O₆PtTa₂ (P4₂/mnm, tetragonal), (100) surface plane; ML-r²SCAN+U; surface energy σ: 1.15 J/m^2
CdHgTe₂ (P4₂/m, tetragonal), Li-for-Hg substitution (Li_Hg), at the chemical potential limit most favorable to the defect; ML-r²SCAN with HSE06 band edges (remark: further charges may be stable); defect formation energy with E_F halfway between the VBM and CBM: 0.29 eV
In₂MnRh₈ (C2/m, monoclinic); ML-r2SCAN; formation energy: -0.21 eV atom⁻¹
Bi₂GeMg (P-4m2, tetragonal), (001) surface plane; ML-r²SCAN+rVV10; surface energy σ: 0.44 J/m^2